| formula | space group | method | result |
|---|---|---|---|
| Sr47FeSn16O16 | Cm | ML-DFT (r2SCAN) | lead of parallel spins over the best other order -4 meV per magnetic atom |
| CrCeNi6 | C2 | ML-r2SCAN+rVV10 | formation energy with spin-orbit coupling -0.15 eV/atom |
| Ir3Te3Ga2 | P-62m | ML-DFT (r2SCAN) | width of hyperbolic range 0.000 eV |
| Y5TiGa4 | P4/mmm | ML-DFT (r2SCAN) | volume 23.4 Å³/atom |